These calculated values have been blurred a little, so none is exact

Within approximate HSE06, Al on Ga's site next to Mg on Ga's site in beta-Ga2O3 [C2/m] is found to have a binding energy (positive if they attract) (Al_Ga(0) + Mg_Ga(-1) → Al_Ga–Mg_Ga(-1)) of -0.2 eV.